Surrogate-model predictions

* Fd-3m La2Sn2O7(100) on I-42d CaGeN2(001): estimated r2SCAN+rVV10 work of separation 2.53 J/m²
* Pnma Ni2Si(001) on Fm-3m LaMg3(100): estimated r2SCAN+rVV10 work of separation 3.03 J/m²